# A fitted model's guesses for possibly hypothetical materials (not simulated directly)

monolayer PtSe2 supported on NiTe2
functional: ML-r2SCAN+rVV10
unrelaxed work of separation W_sep: 0.32 J/m2

AlP0.5625Sb0.4375–InAs0.875P0.125 heterointerface, coherently strained to (110)-oriented GaAs
functional: ML-HSE06+SOC
remark: this method failed a lab check
VBM of AlP0.5625Sb0.4375 relative to InAs0.875P0.125: -0.36 eV

monoclinic Nb10Lu7GdO34 (#14)
functional: ML-GW (G0W0@r2SCAN)
estimated energy band gap: 1.38 eV

monolayer TiS3 supported on Al(100)
functional: ML-r2SCAN+rVV10
unrelaxed work of separation W_sep: 2.41 J/m2

FeP2 (Pnnm), (110) surface, from the bulk band edges
functional: ML-HSE06
ionisation energy: 6.24 eV

rhombohedral Y2C(0001)/rhombohedral Bi2Se3(0001) interface
functional: ML-r2SCAN+rVV10
remark: this method failed a lab check
separation work: 2.58 J/m2

monoclinic Cr4Y2O15 (#14), Cr_Y
functional: ML-HSE06
remark: further charges may be stable
trap level Et − Ev (0/−1): 2.98 eV

orthorhombic CdPt4Ba (#65), (041) facet
functional: ML-PBEsol
E_surf: 1.34 J/m2